# Approximate values from a learned model for real and hypothetical materials

crystal; theory; remark; estimated Tauc gap [eV]
amorphous Ge₁₂Te₆₅S₂₃; ML-r2SCAN with HSE06's shift; "a learned potential made the glass; this method failed a lab check"; 0.69
amorphous As₃₀Ge₂₀Se₂₉S₂₁; ML-r2SCAN with HSE06's shift; "a learned potential made the glass; this method failed a lab check"; 1.51
amorphous 39.5La₂O₃–28.6Ta₂O₅–31.9MgO (mol%); ML-r2SCAN with HSE06's shift; "a learned potential made the glass; this method failed a lab check"; 5.16
amorphous Si23Se55Te22; ML-r2SCAN with HSE06's shift; "a learned potential made the glass; this method failed a lab check"; 1.37
amorphous Mg31Si30Ti25B14 oxide; ML-r2SCAN with HSE06's shift; "a learned potential made the glass; this method failed a lab check"; 4.51
amorphous Sb₂₀Te₅₂S₂₈; ML-r2SCAN with HSE06's shift; "a learned potential made the glass; this method failed a lab check"; 0.69
amorphous Ge10S52Se38; ML-r2SCAN with HSE06's shift; "a learned potential made the glass; this method failed a lab check"; 1.97
amorphous Sb₄₄Te₃₇S₁₉; ML-r2SCAN with HSE06's shift; "a learned potential made the glass; this method failed a lab check"; 0.78
amorphous 80SiO₂–17.4SrO–2.6Al₂O₃ (mol%); ML-r2SCAN with HSE06's shift; "a learned potential made the glass; this method failed a lab check"; 6.69
amorphous 61SiO₂–31CaO–8HfO₂ (mol%); ML-r2SCAN with HSE06's shift; "a learned potential made the glass; this method failed a lab check"; 6.42
amorphous 41.8Ta₂O₅–36.9ZrO₂–21.3TiO₂ (mol%); ML-r2SCAN with HSE06's shift; "a learned potential made the glass; this method failed a lab check"; 4.48
amorphous 69SnO₂–14.9Nb₂O₅–16.1PbO (mol%); ML-r2SCAN with HSE06's shift; "a learned potential made the glass; this method failed a lab check"; 3.47
amorphous 64.2SiO₂–28.9TiO₂–7P₂O₅ (mol%); ML-r2SCAN with HSE06's shift; "a learned potential made the glass; this method failed a lab check"; 4.70
amorphous Ge₆Te₃₂Se₆₂; ML-r2SCAN with HSE06's shift; "a learned potential made the glass; this method failed a lab check"; 0.96
amorphous 75GeO₂–13ZnO–7TiO₂–5SiO₂ (mol%); ML-r2SCAN with HSE06's shift; "a learned potential made the glass; this method failed a lab check"; 4.54
amorphous Hf71Ta19B10 oxide; ML-r2SCAN with HSE06's shift; "a learned potential made the glass; this method failed a lab check"; 5.02
amorphous 57SrO–43ZrO₂ (mol%); ML-r2SCAN with HSE06's shift; "a learned potential made the glass; this method failed a lab check"; 5.08
amorphous Ge12Ag33Te55; ML-r2SCAN with HSE06's shift; "a learned potential made the glass; this method failed a lab check"; 0.48
amorphous 81.6SnO₂–11.7Al₂O₃–6.7ZnO (mol%); ML-r2SCAN with HSE06's shift; "a learned potential made the glass; this method failed a lab check"; 2.51
amorphous 40.5Al₂O₃–41.3HfO₂–10.3La₂O₃–7.9Y₂O₃ (mol%); ML-r2SCAN with HSE06's shift; "a learned potential made the glass; this method failed a lab check"; 5.88
amorphous Ni53Hf23Ta20Sr4 oxide; ML-r2SCAN with HSE06's shift; "a learned potential made the glass; this method failed a lab check"; 4.59
amorphous 85GeO₂–15WO₃ (mol%); ML-r2SCAN with HSE06's shift; "a learned potential made the glass; this method failed a lab check"; 4.72
amorphous W63Ir37 oxide; ML-r2SCAN with HSE06's shift; "a learned potential made the glass; this method failed a lab check"; 3.67
amorphous La50Bi50 oxide; ML-r2SCAN with HSE06's shift; "a learned potential made the glass; this method failed a lab check"; 3.26